All values below are estimates from a machine-learned model of what the named method would give, not calculations or measurements. Some random noise has been added.

What does ML-predicted HSE06 give for the defect binding energy (pair and separate parts all uncharged, positive means bound) of Cr at an interstitial site with Ga substituting for Ge as its nearest neighbour in SiGe, ordered as zinc blende (the real alloy is random)? 1.5 eV.
According to ML-predicted HSE06, the pair stabilization energy (energy saved by combining two neutral defects into a neutral complex) for O substituting for N paired with one vanadium atom in place of a host B atom at nearest-neighbour distance in BN (P63/mmc) equals 2.5 eV.
ML-predicted r2SCAN+rVV10 | Sr2TiO4(001) (K2NiF4 structure) covered first with S impurities at 1.2e15 cm⁻² and then with CuZn(110) (remark: this method failed a lab check: a work of adhesion's change between two substrates) | relaxed work of separation (cost per unit area of detaching the film, with the impurity on the more favourable face) | 0.81 J/m²
For a system consisting of an empty Si lattice site next to the Ta-on-Si substitution in SiGe, ordered as zinc blende (the real alloy is random), the ML-predicted HSE06 binding energy (neutral pair relative to its separate neutral parts, positive if bound) is 2.47 eV.
Turning to one C atom in an interstitial position at the boundary between SiGe(001) and a film of Be (remark: an idealized interface), the ML-predicted r2SCAN best-site segregation energy amounts to -2.4 eV.
Modelling a complex of substitutional Li on the Si site and one Hf atom in place of a host Si atom at nearest-neighbour separation in Si with ML-predicted HSE06, one finds that the binding energy (energy released when two neutral defects form a neutral pair) is 2.8 eV.
Property: separation energy per unit area (after relaxation, impurity kept on the side that minimizes the energy); system: the Pt(111)-on-fluorite-type CeO2(111) interface carrying Cl at a coverage of 0.15 ML (remark: this method failed a lab check: a work of adhesion's change between two substrates); ML-predicted r2SCAN+rVV10 value: about 0.4 J/m².
For the 1NN complex of an added Mn atom on top of the layer with an added S atom on top of the layer in monolayer MoS2, the binding energy (cost of moving the two defects far apart, all species neutral) at the ML-predicted HSE06 level of theory is about 3.2 eV.
Within the ML-predicted HSE06 approximation, the binding energy (neutral pair relative to its separate neutral parts, positive if bound) for the first-neighbour pair formed by S occupying one Ge site and a substitutional Ta atom in Ge takes the value 1.5 eV.
Estimated work of separation for the W(110)/RhSi(001) (FeSi structure) boundary decorated with 10.3 atoms/nm² of Si (remark: not checked against measurements) (ML-predicted r2SCAN): 2.16 J/m².
When Cu(111)/LiF(110) (rock salt structure) with 9.0e14 atoms/cm² of H between film and substrate (remark: this method failed a lab check: a work of adhesion's change between two substrates) is treated with ML-predicted r2SCAN+rVV10, the separation energy per unit area (after relaxation, impurity kept on the side that minimizes the energy) is about 0.6 J/m².
Method: ML-predicted r2SCAN; property: dopant segregation energy (positive if the dopant prefers the semiconductor interior to every interface site); structure: the LaSn3/Si(110) interface with the Mo interstitial (remark: an idealized interface); value: about -1.8 eV.
